These calculated values have been blurred a little, so none is exact

Formula; Space group; System; Method; Remark; Result
wurtzite GaN; P63mc; In on Ga's site next to Mn on Ga's site; approximate HSE06; -; acceptor ionization energy (0/-) 1.08 eV
alpha-quartz SiO2; P3221; Zr on Si's site; approximate HSE06; -; acceptor ionization energy (0/-) 8.03 eV
hexagonal lanthanum(III) oxide; No. 164; complex formed by Al on the La site and the H interstitial; approximate HSE06; -; Eb (positive if bound) for (Al_{La}-H_{i})^• formed from Al_{La}^× + H_{i}^• 0.94 eV
α-quartz germanium oxide; -; Fe_{i} migration, doubly positive, unpaired electrons: 4; approximate r2SCAN; -; E_mig along [0 0 1] 0.25 eV
diamond (carbon); -; complex formed by substitutional P and substitutional P; approximate HSE06; "P_C–P_C(0) has rearranged away from the named sites; the host may rearrange around P_C–P_C(0)"; Eb (positive if bound) for neutral pair from neutral constituents 1.75 eV
zinc-blende Si0.5Ge0.5; -; complex formed by C on the Si site and Sn on the Ge site, an ordered alloy; approximate HSE06; "C_Si–Sn_Ge(0) can rearrange into a lower defect; C_Si(0) can rearrange into a lower defect; Sn_Ge(0) can rearrange into a lower defect"; Eb (positive if bound) for n-type limit, EF = Ec 0.18 eV
aluminium nitride; -; complex formed by Zn on the Al site and an Al monovacancy; approximate HSE06; Zn_Al–v_Al can rearrange into a lower defect; (2-/3-) CTL above the VBM 2.85 eV
monoclinic HfO2; P21/c; S on O's site next to Ta on Hf's site; approximate HSE06; "the host may rearrange around S_O–Ta_Hf(+7); S_O–Ta_Hf(+7) may not be converged; S_O–Ta_Hf(+5) may not be converged; the host may rearrange around S_O–Ta_Hf(+5); a level of S_O–Ta_Hf may be missing"; (7+/5+) CTL below the CBM 4.45 eV
elemental silicon; -; complex formed by substitutional Au and substitutional C; approximate HSE06; -; acceptor ionization energy (0/-) 0.79 eV
cubic indium sesquioxide; -; complex formed by Ge on the In site and Zn on the In site; approximate HSE06; -; Eb (positive if bound) for EF = Ev + Eg/2 0.55 eV
BN; F-43m; B vacancy; approximate HSE06; v_B(-3) may not be converged; (2-/3-) CTL below the CBM 2.19 eV
monoclinic gallia; -; complex formed by an O interstitial and an O interstitial; approximate HSE06; -; Eb (positive if bound) for EF = Ev + Eg/2 0.46 eV
α-Al2O3; R-3c; C on Al's site next to Mg on Al's site; approximate HSE06; -; Eb (positive if bound) for (C_{Al}-Mg_{Al})^• formed from C_{Al}^• + Mg_{Al}^× 1.33 eV
aluminium arsenide; -; Cl_{i} migration, singly positive; approximate r2SCAN; -; E_mig for 3D diffusion 1.82 eV
Pt; Fm-3m; Ag migration by the vacancy mechanism, fcc, on Pt's site, paired with a vacancy of Pt; approximate r2SCAN; -; E_mig for 3D diffusion 1.02 eV
monoclinic zirconium oxide; -; complex formed by Ga on the Zr site and the F interstitial; approximate HSE06; F_i can rearrange into a lower defect; Eb (positive if bound) for (Ga_{Zr}-F_{i})′′ formed from Ga_{Zr}′ + F_{i}′ 0.43 eV